Machine-learning estimates for known or invented materials (not simulated directly)

With ML-r2SCAN with HSE06 band edges, we obtain for the Hf/GaN (000-1) interface (remark: this method failed a lab check) an n-type Schottky barrier height of 0.33 eV.
Calculations on the SrZrO$_3$/PbHf$_{0.5}$Zr$_{0.5}$O$_3$ interface, coherently strained to (001)-oriented Ba$_{0.5}$Pb$_{0.5}$SnO$_3$ with an ML model of a dielectric-dependent hybrid + spin-orbit coupling (remark: this method failed a lab check) yield a valence-band offset (SrZrO$_3$ minus PbZr$_{0.5}$Hf$_{0.5}$O$_3$) of -1.22 eV.
Calculations on CdZn3S4 (P-43m) with ML-r²SCAN yield a ΔH$_f$ of -0.92 eV atom⁻¹.
With ML-HSE, we obtain for PbCuW2O7 (Pbcm) a predicted band-gap energy of 0.38 eV.
With ML-r2SCAN+rVV10, we obtain for the (01-18) face of RbHfReN$_4$ (R-3m, #166) an ionization potential of 4.74 eV.
With ML-r2SCAN+U, we obtain for Ca3FeMoO7 (P-1) a ΔH$_f$ of -2.66 eV atom⁻¹.
With ML-r²SCAN, we obtain for the hydrogen–oxygen anti-site defect pair in C$_2$H$_9$N$_4$O$_4$P (Cc, #9) (charge: 0) an antisite pair formation energy (nearby sites) of 1.71 eV.
Calculations on 1L-SnO/Nb$_2$CS$_2$ with ML-r2SCAN+rVV10 with HSE06 band edges (remark: this method failed a lab check) yield an n-type Schottky barrier height of 3.14 eV.
With ML-r²SCAN, we obtain for TmMgAl (P6$_3$/mmc, #194) a bulk modulus B of 62 GPa.
Calculations on glassy 51.7Al$_2$O$_3$·17.8Y$_2$O$_3$·23.7SiO$_2$·6.8SrO with ML-r2SCAN+rVV10 (remark: a learned potential made the glass) yield a density of 3.56 g/cm3.
With ML-r2SCAN+rVV10, we obtain for amorphous N70Hf30 oxide (remark: a learned potential made the glass) a density of 4.94 g/cm3.
Calculations on glassy Ge$_{16}$Si$_8$As$_{14}$Sb$_{18}$Te$_{44}$ with an ML model of a learned potential yield a density of 5.29 g/cm3.
Calculations on AgScW$_2$O$_8$ (C2/c, #15) with ML-r2SCAN and HSE06 yield an ion-clamped dielectric constant of 4.70.
Calculations on BL AlS$_2$Se with ML-r2SCAN+rVV10 (remark: this method failed a lab check) yield a work of separation of 0.281 J/m².
With ML-r²SCAN, we obtain for glassy W$_{10}$Si$_{54}$B$_{36}$ (remark: a learned potential made the glass; the modulus is about 15% above a fully relaxed glass's) a Young's modulus of elasticity of 130 GPa.
Calculations on YPt9Zn2 (P4/mmm) with ML-r²SCAN yield a shear modulus of 71 GPa.
Calculations on the (0 0 1) face of ZnIn$_2$GeP$_4$ (I-42m, #121) (from the bulk band edges) with ML-HSE yield an ionization potential of 5.11 eV.
Calculations on AgS$_2$O$_6$F$_2$ (P-1, #2) with ML-r2SCAN+rVV10 yield an effective mass of electrons of 11.7 m_e.
With ML-r²SCAN, we obtain for a single tantalum impurity atom in face-centered cubic Rh a ΔH$_{sol}$ (elemental solute reference) of -2.29 eV.
Calculations on 1L-PdSe$_2$/Pt (110) with ML-r2SCAN+rVV10 yield a W$_{ad}$ (unrelaxed) of 2.01 J/m².
With ML-r2SCAN+rVV10, we obtain for the (3 3 1) face of VCo$_2$As (Fm-3m, #225) a work function of 4.69 eV.
Calculations on MnCoB2 (F-43m) with ML-r2SCAN, quasi-harmonic to first order yield a mean linear thermal expansion coefficient at 300 K from r2SCAN of 8.3 ppm/°C.
Calculations on lithium-site iron ($\mathrm{Fe_{Li}}$) in Li$_3$TaO$_4$ (C2/c, #15) with ML-r2SCAN with HSE06 band edges (remark: further charges may be stable) yield a transition level ε(0/+) measured from the VBM of 4.69 eV.
Calculations on Ba$_2$Li$_{10}$SnH$_{18}$Pt$_4$ (R3m, #160) with ML-HSE yield a predicted band-gap energy of 1.80 eV.